Values estimated by a neural network for materials that may not exist (not first-principles results).

Compound, Space group, Method, R at the reflectance dip [%]
ZnMn2La, P6_3/mmc, ML-r2SCAN meta-GGA, 48.6
Ga4Ir2RuCa, R-3m, ML-r2SCAN meta-GGA, 44.6
Sc4BH3F2, C2/m, ML-r2SCAN meta-GGA, 29.9
Zr4AgCu3La2, P-4m2, ML-r2SCAN meta-GGA, 51.4
CuIrCa2, R3m, ML-r²SCAN+rVV10, 41.0
Ca13MgSi3Ni2Ge11, Cm, ML-r2SCAN meta-GGA, 40.1
RuTaCe2O6, P6mm, ML-r²SCAN+U, 16.8
CuNi4Zn2Si3, P-4m2, ML-r2SCAN meta-GGA, 43.3
YZn2Al, R-3m, ML-r2SCAN meta-GGA, 53.4
ZnPdLaGe2, I-4m2, ML-r2SCAN meta-GGA, 46.8
AgCa2Si2, P4/mbm, ML-r2SCAN meta-GGA, 37.6
Ir4Sc4Ag3, Immm, ML-r2SCAN meta-GGA, 46.3
Ga2Ca, Fd-3m, ML-r2SCAN meta-GGA, 53.3
Ir2Sb2Al7, C2/m, ML-r2SCAN meta-GGA, 46.0
CaIr2Ga3, Cmcm, ML-r2SCAN meta-GGA, 32.5
AuRu4Ti, F-43m, ML-r2SCAN meta-GGA, 65.7
In4Ag3Ca2Si2, Cmmm, ML-r2SCAN meta-GGA, 52.6
Cu3Pt3Pd2, Fmm2, ML-r2SCAN meta-GGA, 59.9
VRaF, Cmcm, ML-r²SCAN+rVV10, 31.0
Pt4Pd4Mo2Ga2Ba3, C2/m, ML-r2SCAN meta-GGA, 47.0
Pr4AuCPt, Cmcm, ML-r2SCAN meta-GGA, 38.2
LaMg3Ga4, P4/mmm, ML-r2SCAN meta-GGA, 62.7
Ba4Ca2Ga12Ni9Pt3, P4/mmm, ML-r2SCAN meta-GGA, 42.5
SCa2Ge, P4/mmm, ML-r2SCAN meta-GGA, 20.3
TiScSb, Pnma, ML-r²SCAN+rVV10, 39.8
Zr2YSe, P4/nmm, ML-r2SCAN meta-GGA, 38.7
InRh2Si, Pmmn, ML-r2SCAN meta-GGA, 43.6
Mg3Zn2Ge10, R-3m, ML-r2SCAN meta-GGA, 49.3
Au4ZnTi, P4/mmm, ML-r2SCAN meta-GGA, 47.9
Pt4ZnAl3, I4/mmm, ML-r2SCAN meta-GGA, 40.9
Ba3Y8Te4C, R-3m, ML-r²SCAN+rVV10, 26.5
Ca5SbGa4, P4/mmm, ML-r2SCAN meta-GGA, 42.7